Estimates from a network trained on simulations for materials that may not exist (not calculations):

According to ML-r2SCAN+rVV10 with HSE06 band edges, the RuAl (110)–ML PdS$_2$ interface (remark: this method failed a lab check) has an n-type Schottky barrier height of 0.8 eV.
According to ML-r2SCAN+rVV10 with HSE06 band edges, monolayer ZrNCl on ZrTe2 (remark: this method failed a lab check) has an n-type Schottky barrier height of 0.4 eV.
According to ML-r2SCAN+rVV10 with HSE06 band edges, the As (01$\bar{1}$2)–ML GeS interface (remark: this method failed a lab check) has an n-type Schottky barrier height of 1.3 eV.
At the ML-r2SCAN+rVV10 with HSE06 band edges level, the Ag (110)–ML arsenene interface (remark: this method failed a lab check) shows an n-type Schottky barrier height of 0.5 eV.
At the ML-r2SCAN+rVV10 with HSE06 band edges level, monolayer BiOCl on Ir(111) (remark: this method failed a lab check) shows an n-type Schottky barrier height of 0.3 eV.
At the ML-r2SCAN+rVV10 with HSE06 band edges level, monolayer Sb2Te3 on VN(100) (remark: this method failed a lab check) shows an n-type Schottky barrier height of -0.3 eV.
According to ML-r2SCAN+rVV10 with HSE06 band edges, the W (110)–ML SnO interface (remark: this method failed a lab check) has an n-type Schottky barrier height of 1.7 eV.
At the ML-r2SCAN+rVV10 with HSE06 band edges level, monolayer TiS3 on VS2 (remark: this method failed a lab check) shows an n-type Schottky barrier height of 0.8 eV.
At the ML-r2SCAN+rVV10 with HSE06 band edges level, monolayer MoSSe (S side down) on Nb(100) (remark: this method failed a lab check) shows an n-type Schottky barrier height of 0.8 eV.
At the ML-r2SCAN+rVV10 with HSE06 band edges level, the Sn (100)–ML BiOBr interface (remark: this method failed a lab check) shows an n-type Schottky barrier height of -0.3 eV.
According to ML-r2SCAN+rVV10 with HSE06 band edges, monolayer GaTe on Nb2CS2 (remark: this method failed a lab check) has an n-type Schottky barrier height of 1.7 eV.
At the ML-r2SCAN+rVV10 with HSE06 band edges level, the TiS$_2$–ML SnS interface (remark: this method failed a lab check) shows an n-type Schottky barrier height of 1.9 eV.